Surrogate-model predictions

monoclinic hafnium(IV) oxide (P2_1/c), nitrogen interstitial adjacent to calcium at the hafnium position (N_{i}–Ca_{Hf}) | ML-DFT-HSE06 | pairing energy (> 0 is attractive) for neutral pair from neutral constituents: 3.77 eV
4H-SiC (P63mc), P on Si's site next to interstitial Mn | ML-DFT-HSE06 (remark: shallow levels aren't counted) | (+3/+2) level relative to the valence band maximum: 0.41 eV